# ML estimates for real and hypothetical materials

| Crystal | Symmetry | Case | Theory | Remark | Result |
|---|---|---|---|---|---|
| V(110) coating on KBr(001) | - | - | ML-r²SCAN+rVV10 with HSE06 band edges | - | barrier height Φ_Bn 1.10 eV |
| DyAl2FeAgGe2 | Cmcm | - | ML-DFT-r2SCAN | - | formation enthalpy -0.35 eV/atom |
| amorphous S70Ta16La14 oxide | - | - | an ML model of a learned potential | - | mass density (ρ) 3.91 g/cc |
| amorphous Sb29As3S49Te19 | - | - | ML-r²SCAN+rVV10 | a learned potential made the glass | mass density (ρ) 4.42 g/cc |
| Pt3Sn(111) coating on CdF2(110) | - | - | ML-r²SCAN+rVV10 with HSE06 band edges | - | barrier height Φ_Bn 1.22 eV |
| Ba3NpF10 | Cmcm | T/K = 300 | ML-r²SCAN+U | - | lattice thermal conductivity κ_pure of isotopically pure material 1.21 W m-1 K-1 |
| Ir2P(100)/YNiBi(110) contact | - | - | ML-r²SCAN+rVV10 with HSE06 band edges | this method failed a lab check | barrier height Φ_Bn 0.17 eV |
| a-Al2O3 covered by crystalline V3NbC4 | - | - | ML-DFT-r2SCAN | a learned potential made the glass; this method failed a lab check | EWF 4.27 eV |
| AlP (aluminum phosphide) | F-43m | substitutional Te on the P site, in the growth limit that most favours this defect | ML-r²SCAN with HSE06 band edges | further charges may be stable | formation energy with the Fermi level at midgap 0.16 eV |
| KrF2(101)/VN(100) junction | - | - | ML-r²SCAN+rVV10 | this method failed a lab check | W_sep 2.77 J/m^2 |
| RhB | Cmcm | (010) surface | ML-RPBE | - | adsorption energy of atomic hydrogen at the GGA-RPBE level 0.01 eV |
| a-Ge37Se33Te20Sb10 | - | - | ML-r²SCAN+rVV10 | a learned potential made the glass | formation energy E_f -0.06 eV/atom |
| a-As48Se38Ge14 | - | - | ML-r²SCAN with HSE06's shift | a learned potential made the glass; this method failed a lab check | predicted Tauc optical gap 1.23 eV |
| KrF2(101) on an YVO4(100) substrate | - | - | ML-r²SCAN+rVV10 with HSE06 band edges | - | E_v(KrF2) - E_v(YVO4) -1.11 eV |
| amorphous SiO2/HfO2 interface with 3.6×10¹⁴ tellurium atoms per cm² added as an oxide layer | - | - | ML-DFT-r2SCAN | a learned potential made the glass; this method failed a lab check; the HfO2 is largely crystalline | V_th shift -0.913 V |
| MgScInGa | P-4m2 | - | ML-DFT-r2SCAN | - | predicted energy gap 0.00 eV |
| Pt2P3S | P-3m1 | (0001) face | ML-r²SCAN+D4 | - | work function φ 5.59 eV |
| Al3N5 | P21/m | (1 0 -1) face | ML-DFT-r2SCAN | - | specific surface energy 0.93 J/m^2 |
| ScHf2InC | P4/mmm | - | ML-DFT-r2SCAN | - | bulk modulus B 137 GPa |
| CsRbAs2W2O12 | P21 | vacancy-mediated Cs self-diffusion, ion charge: 2, path: the easiest | ML-HSE06 on a learned potential's paths | - | migration barrier E_m 0.99 eV |
| CaSrMnTe3 | Cmcm | - | ML-r²SCAN+rVV10 and PBEsol+U | - | ε_s 12.5 |
| Ba2AgHfSe5 | Cmc21 | (100) surface | ML-DFT-r2SCAN | - | specific surface energy 0.44 J/m^2 |
| Ba6MgAl2Cu7Sn4 | Immm | neutral Cu vacancy, Cu-rich regime | ML-DFT-r2SCAN | - | E_form 0.28 eV |
| NbSb2(20-1)/LaCu2(10-11) junction, lattice match 2 | - | - | ML-r²SCAN+rVV10 | this method failed a lab check | W_sep 2.06 J/m^2 |